Estimated by a model fitted to DFT

ML-estimated HSE06 predicts that P on N's site next to a vacancy of Si in beta-Si3N4 (P63/m) has a binding energy (positive if they attract) (P_N(0) + v_Si(0) → P_N–v_Si(0)) of 5.94 eV.